Within ML-HSE, Ag3CuTa4Rb8S16 [C2, monoclinic] is found to have an ε∞ of 3.7.
amorphous Sc48Te26In26 was studied in ML-r2SCAN+rVV10 (remark: a learned potential made the glass), where its Young's modulus E equals 56 GPa.
Within ML-r2SCAN+rVV10, amorphous Sb29Se35S36 (remark: a learned potential made the glass) is found to have a material density of 4.3 g/cm3.
Pm on K's site in KLiHgS2 [I-4m2] was studied in an ML model of the study of a defect (r2SCAN, against HSE06's band edges) (remark: further charges may be stable), where its mid-gap defect formation energy in the most favourable chemical-potential limit equals 0.8 eV.